Surrogate-model predictions

With ML-predicted r²SCAN+rVV10, we obtain for Fd-3m ScNi2(100) with a P4/nmm InBi(001) overlayer a work per unit area to separate the interface into two free surfaces of 2.08 J/m2.
Calculations on Fm-3m BaTe(100) with a Pm-3m YAg(110) overlayer with ML-predicted r²SCAN+rVV10 (remark: this method failed a lab check: work of separation) yield a work per unit area to separate the interface into two free surfaces of 0.81 J/m2.
Calculations on C2/m AlNbO4(20-1) with a F-43m BN(100) overlayer with ML-predicted r²SCAN+rVV10 yield a work per unit area to separate the interface into two free surfaces of 1.77 J/m2.
With ML-predicted r²SCAN+rVV10, we obtain for R-3c Fe2O3(01-12) with an I4/mmm In(110) overlayer (remark: this method failed a lab check: work of separation) a work per unit area to separate the interface into two free surfaces of 0.93 J/m2.
With ML-predicted r²SCAN+rVV10, we obtain for P-421m BaSe3(101) with a P-62m CaP(10-10) overlayer a work per unit area to separate the interface into two free surfaces of 1.19 J/m2.
With ML-predicted r²SCAN+rVV10, we obtain for Fm-3m LiI(111) with a P21/m Pt6Si5(001) overlayer (remark: this method failed a lab check: work of separation) a work per unit area to separate the interface into two free surfaces of 0.63 J/m2.
Calculations on Pnma CaTiO3(010) with a Fm-3m Co2MnSi(110) overlayer with ML-predicted r²SCAN+rVV10 (remark: this method failed a lab check: work of separation) yield a work per unit area to separate the interface into two free surfaces of 1.39 J/m2.
With ML-predicted r²SCAN+rVV10, we obtain for Pmn21 Cu2MgSiS4(010) with a Fm-3m Pd(111) overlayer (remark: this method failed a lab check: work of separation) a work per unit area to separate the interface into two free surfaces of 1.42 J/m2.